## BaNb$_{2}$O$_{6}$ (barium metaniobate) [No. 193]
ML-HSE06 results
birefringence: 0.276

## GeHf$_{3}$O$_{9}$Rb$_{2}$ [No. 176]
ML-HSE06 results
birefringence: 0.049

## F$_{6}$Mn$_{2}$Pd [No. 136]
ML-HSE06 results
birefringence: 0.029

## In$_{6}$O$_{12}$W [No. 148]
ML-r2SCAN results
birefringence: 0.057

## Cs3Sr2Ca2ZnAg2F17 [Cc]
ML-r2SCANh, of the electrons alone, at long wavelengths results
birefringence: 0.060

## Ge$_{2}$O$_{6}$Ti [No. 15]
ML-HSE06 results
birefringence: 0.082

## BeF$_{4}$Sr [No. 29]
ML-HSE06 results
birefringence: 0.009

## Ag$_{6}$Ba$_{2}$In$_{3}$Pd [No. 1]
ML-HSE06 results
birefringence: 0.207

## Ca$_{3}$NNb$_{5}$O$_{14}$ [No. 7]
ML-r2SCANh, of the electrons alone, at long wavelengths results
birefringence: 0.127

## ordered CsRb$_{1.5}$K$_{0.5}$TaO$_{4}$ [No. 1]
ML-PBE0, of the electrons alone, at long wavelengths results
birefringence: 0.022

## AsMg$_{3}$P$_{2}$Y [No. 164]
ML-HSE06 results
birefringence: 0.095

## CLi$_{19}$N$_{17}$Zr$_{9}$ [No. 8]
ML-r2SCAN results
birefringence: 0.315

## Sr3ScRhO6 [R-3c]
ML-HSE06 results
birefringence: 0.205

## C$_{14}$H$_{12}$ClNO [No. 7]
ML-HSE06 results
birefringence: 0.317

## LiNbMoO6 [P-421m]
ML-r2SCAN results
birefringence: 0.240

## AlRh$_{2}$S$_{18}$Sc$_{9}$ [No. 36]
ML-r2SCAN results
birefringence: 0.077

## Ba$_{5}$V$_{3}$O$_{12}$Cl (barium vanadate chloride) [No. 62]
ML-r2SCANh, of the electrons alone, at long wavelengths results
birefringence: 0.012

## FeSSn [No. 198]
ML-r2SCAN results
birefringence: 0.025

## BaLa$_{3}$O$_{12}$Ti$_{4}$ [No. 6]
ML-PBEsol+U results
birefringence: 0.109

## LiO$_{4}$TiV [No. 63]
ML-r2SCAN0, of the electrons alone, at long wavelengths results
birefringence: 0.227

## B$_{2}$O$_{6}$SnSr [No. 148]
ML-HSE06, of the electrons alone, at long wavelengths results
birefringence: 0.109

## LuCu6Ta7O22 [P-1]
ML-r2SCAN+U and HSE06 results
birefringence: 0.076

## KMg2YHg2S6 [P-3]
ML-HSE06, of the electrons alone, at long wavelengths results
birefringence: 0.222

## BaN$_{2}$Si [No. 14]
ML-r2SCAN results
birefringence: 0.073

## NpO$_{3}$ (neptunium(VI) oxide) [No. 167]
ML-r2SCAN and PBEsol+U results
birefringence: 0.123

## BaNb$_{2}$O$_{4}$ [No. 57]
ML-r2SCAN results
birefringence: 1.175

## Ca$_{3}$Ga$_{2}$In$_{4}$S$_{12}$ [No. 26]
ML-r2SCAN, of the electrons alone, at long wavelengths results
birefringence: 0.077

## B$_{2}$BeSe$_{4}$ [No. 7]
ML-r2SCAN, of the electrons alone, at long wavelengths results
birefringence: 0.048

## SrSb$_{2}$O$_{6}$ (strontium metaantimonate) [No. 136]
ML-HSE06 results
birefringence: 0.068

## Ag$_{2}$AsHg$_{2}$PSe$_{8}$ [No. 12]
ML-HSE06 results
birefringence: 0.351

## Rb$_{3}$Ta(O$_{2}$)$_{4}$ (rubidium tetraperoxotantalate) [No. 121]
ML-r2SCAN results
birefringence: 0.030

## O$_{6}$PSbSr [No. 149]
ML-r2SCAN results
birefringence: 0.142